We used a machine-learned model to estimate what the named method would give for every value below; these are not calculations or measurements. Some random noise has been added.

According to ML-estimated HSE06, the binding energy (neutral defects, isolated defects minus complex) for a $\mathrm{Au_{C}}$-$\mathrm{Au_{i}}$ pair in C (Fd$\bar{3}$m) equals 1.64 eV.
What does ML-estimated HSE06 give for the trapping energy (energy released when the neutral cluster binds one more neutral interstitial) of a cluster of two Se substituted next to a vacancy in diamond cubic Si after capturing one Ni atom in an interstitial position? about 2.53 eV.
Result for one Ti atom in an interstitial position at the boundary between Si(001) and a film of Y₅Ge₃ (remark: an idealized interface), ML-estimated r²SCAN level, dopant segregation energy: about -0.8 eV.
If you need the work of adhesion (energy per area to part the interface into relaxed surfaces, leaving the impurity where the energy is lower) for a film of Rh(111) on corundum-type Al₂O₃(0001) with Cl at an areal density of 10.2 nm^-2 at the interface (remark: this method failed a lab check: a work of adhesion's change between two substrates), ML-estimated r²SCAN+rVV10 gives 0.7 J/m^2.
Our ML-estimated HSE06 estimate of the binding energy (positive if they attract) (between neutral defects) for a nearest-neighbor H_i–Cd_Ge pair in α-quartz germanium dioxide (P3_121) is 4.9 eV.
ML-estimated HSE06 puts the E_bind (isolated defects minus complex) for neutral defects for Te on O's site next to interstitial Al in tetragonal SrTiO3 (I4/mcm) at 1.06 eV.
